Machine-learning estimates, not calculations

V_Ga-Mnᵢ in Ga1 N1 was studied in ML-predicted HSE06 hybrid DFT (remark: shallow levels aren't counted), where its (2−/1−) CTL above the VBM equals 2.83 eV.